Estimates, from a fitted model

# ML-estimated formation energy [eV/atom]; ML-estimated Young's modulus E [GPa]; ML-estimated Debye temperature [K]; ML-estimated coefficient of linear thermal expansion [10⁻⁶/K]; ML-estimated modulus of compression [GPa]
rubidium erbium chloride (Rb3ErCl6), -2.4 20.7 165 31.5 16.5
hexagonal GeTi2 [P6_3/mmc, no. 194], -0.64 210 482 10.7 132
YSn6 intermetallic, -0.31 51 193 17.5 55
La2AgO6Br, -2.0 88 305 16.6 95
Cr4YbGa8 intermetallic, -0.24 142 347 15.2 100
palladium yttrium oxide (Pd3Y2O6), -2.2 171 403 8.8 159
cerium(III) oxyfluoride (CeOF), -4.1 143 381 14.0 116
ytterbium cobalt copper oxide (YbCo0.92Cu0.08O2.985), -2.5 218 444 9.3 193
Si3Hg2S8, -0.66 33.2 203 13.2 23.1
TlSr4CsAs2O2, -1.7 67 215 16.5 45.5
sodium cadmium bismuth oxide (Na6Cd3Bi2O9), -1.5 71 298 17.4 55
terbium vanadium oxide (Tb2V2O7), -3.2 222 488 10.4 195
cobalt oxyfluoride (CoOF), -1.6 123 428 12.4 83
titanium aluminum lead oxide (Ti6Al2Pb2O17), -3.0 167 464 5.4 125
TlFeF6, -2.2 49.8 255 20.7 21.8
CuNiS2, -0.40 74 303 10.1 90
Se3SrTc, -1.1 63 220 14.1 55
cesium holmium fluoride (CsHoF4), -4.0 50.0 238 19.2 43.1
TiN0.833O0.147, -1.9 414 766 9.5 277
copper sulfide (Cu3S2), -0.27 72 289 16.4 89
rubidium titanium copper chloride (Rb9TiCu4Cl21), -1.7 18.0 161 32.7 15.5
strontium silver iron oxide (Sr3Ag19FeO14), -0.77 54 200 14.8 84
sodium silver tungsten oxide (Na3AgWO5), -1.8 72 315 19.9 60
TmNi3Sn9 intermetallic, -0.32 110 264 15.0 87
CuSb2H24O18, -1.1 40.1 392 21.6 28.5
potassium barium fluoride (KBaF3), -3.7 49.2 281 24.6 40.1
RbAl2Br7, -1.6 11.5 120 32.5 8.6
TaBi3, -0.03 70 154 12.2 61
LiH2BrO3, -0.8 31.8 279 37.6 21.6
cubic rubidium tungsten oxide (RbWO3) [Pm-3m, no. 221], -2.2 287 477 7.8 200
manganese diphosphide (MnP2), -0.46 305 709 9.2 137
Nd2Rb6SeO5, -2.2 41.0 214 21.4 36.0